crystal  symmetry  case  functional  remark  result
V₄Ag₂SrO₁₂  P4/nbm, tetragonal  interchange of one Ag atom and one Sr atom, charge: 0  ML-r2SCAN  -  energy to exchange two nearby atoms 1.1 eV
Cu₃Ti₃Sb₄  P3̄m1, trigonal  -  ML-r2SCAN+rVV10  -  predicted band gap 0.0 eV
PaCoO5  C2/c  -  ML-r2SCAN  -  hole mass 1.6 m_e
Mo₄NiCa₃Sr₈O₂₄  P2, monoclinic  -  ML-HSE06  -  electronic permittivity 4.2
R-3c LaAlO3(01-12) on I-42d AgAlS2(101)  -  -  ML-r2SCAN+rVV10 with HSE06 band edges  -  valence offset (film less substrate) -1.1 eV
In in an hcp Co matrix (T = 650 K)  -  -  ML-r2SCAN  -  free energy of segregation to grain boundaries -0.6 eV
LiCdPO4  Pnma  (101) surface  ML-r2SCAN  -  ionization energy 6.1 eV
TiN (100)/AlInN₂ (010) [wurtzite (10-10)] junction  -  -  ML-r2SCAN+rVV10  this method failed a lab check  work of separation 1.6 J/m²
AlAu₂Mn₈  Imm2, orthorhombic  -  ML-r2SCAN  -  plasma frequency 2.4 eV
VNi2Pt3  P21/m  -  ML-r2SCAN  -  plasma frequency 3.3 eV
V₃Zr/ZrO₂ gate stack  -  -  ML-r2SCAN  a learned potential made the glass; this method failed a lab check  effective work function 3.8 eV
Fe₇SrC₂O₁₄  P2, monoclinic  -  ML-r2SCAN+U  without LO-TO splitting  highest zone-center phonon frequency 1509 cm-1
IrRu₂O₅(010) surface  C2/c, monoclinic  -  ML-r2SCAN  -  adsorption energy of H by r2SCAN -1.0 eV
Nb4SiGeC2  P-6m2  (10-11) surface  ML-r2SCAN  -  surface energy 2.1 J/m2
Cu₉SrSi₄  I4/mcm, tetragonal  -  ML-r2SCAN  -  shear modulus 76 GPa
Zn₂Be₃MgTe₄Se₂  P1̄, triclinic  -  ML-r2SCAN  -  electronic permittivity by r2SCAN 6.4